Estimates, from a fitted model

# ML-estimated bandgap [eV]; ML-estimated formation energy [eV atom⁻¹]; ML-estimated volume per atom [Å³]
Ni2Ge3Se3, 0.48 -0.32 18.34
N3As7, 1.18 0.15 19.37
Cs3Ge2Br7 (P2_1/c, No. 14), 2.92 -1.36 37.9
La1.5Nd0.5Te3, 0.75 -1.75 33.0
Lu0.55Er0.45VO4, 3.64 -3.15 13.03
Cd2SO5 (C2/m), 4.47 -1.56 13.26
La2.39Ca0.61Te4, 1.00 -1.82 32.0
Zn0.87Co0.13Ga2Se4, 2.32 -0.78 23.9